NiTiF6 in Fm-3m, (111) surface by ML-r2SCAN -> position of filled surface states above the valence band edge 0.365 eV
BaLa₂Se₄ (barium lanthanum selenide) in I4̄2d, tetragonal, (001) face by ML-r2SCAN+rVV10 -> position of filled surface states above the valence band edge 0.274 eV
AgHgF₆ (silver mercury fluoride) in P1̄, triclinic, (001) face by ML-r2SCAN -> position of filled surface states above the valence band edge 0.177 eV
Au₈VO₄(AsO₄)₇(100) in C2, monoclinic by ML-r2SCAN -> position of filled surface states above the valence band edge 0.283 eV
MgSc₂VO₆ (magnesium scandium vanadium oxide) in P1, triclinic, (11̄1) face by ML-r2SCAN+U -> position of filled surface states above the valence band edge 0.336 eV
PrCoO₃ (praseodymium cobaltite) in Pnma, orthorhombic, (100) face by ML-r2SCAN -> position of filled surface states above the valence band edge 0.323 eV
SrAl9ZrO15(BO3) in P63/m, (10-10) surface by ML-r2SCAN -> position of filled surface states above the valence band edge 1.32 eV
Al₃GaAs₄ (aluminum gallium arsenide) in P4̄3m, cubic, (210) face by ML-r2SCAN+rVV10 -> position of filled surface states above the valence band edge 0.405 eV
Ge₂O(BO₃)₂(241̄) in Cm, monoclinic by ML-r2SCAN -> position of filled surface states above the valence band edge 0.97 eV
LiNbO₃ (lithium niobate) in R3c, rhombohedral, (112̄0) face by ML-r2SCAN -> position of filled surface states above the valence band edge 0.284 eV
KH₃Se₂O₆ (potassium trihydrogen selenite) in P2₁/c, monoclinic, (001) face by ML-r2SCAN -> position of filled surface states above the valence band edge 0.222 eV
ZnCuF₆ (zinc copper fluoride) in R3̄, rhombohedral, (0001) face by ML-r2SCAN -> position of filled surface states above the valence band edge 0.277 eV
BaCrF₅ (barium chromium fluoride) in P2₁2₁2₁, orthorhombic, (010) face by ML-r2SCAN+U -> position of filled surface states above the valence band edge 0.541 eV
CaYSi₄N₇(112̄0) in P6₃mc, hexagonal by ML-r2SCAN -> position of filled surface states above the valence band edge 0.264 eV
Al₂SnSe (aluminum tin selenide) in I4̄2d, tetragonal, (001) face by ML-r2SCAN+rVV10 -> position of filled surface states above the valence band edge 0.230 eV
CuSc₃O₆ (copper scandium oxide) in Ibca, orthorhombic, (111) face by ML-r2SCAN -> position of filled surface states above the valence band edge 0.235 eV